However they are worded, all statements below give machine-learned estimates of the named method's results, not calculations or measurements. Some random noise has been added.

Going by estimated HSE06, the binding energy (energy released when two neutral defects form a neutral pair) for the Pd_i defect adjacent to F occupying one O site in rock-salt MgO should be 1.9 eV.
The pair binding energy (neutral charge states, negative if unbound) that estimated HSE06 assigns to the Cu interstitial paired with the Zn_Si substitutional defect at nearest-neighbour distance in SiGe is 1.4 eV.
What does estimated HSE06 give for the binding energy of one Ge atom in place of a host Sr atom directly beside Hf on the Ti sublattice in SrTiO3 (I4/mcm) (remark: all defects neutral)? about 0.57 eV.
The estimated HSE06 binding energy (energy released when two neutral defects form a neutral pair) for Al on the Sr sublattice and N on the O sublattice side by side in SrTiO3 (I4/mcm) is about 2.5 eV.
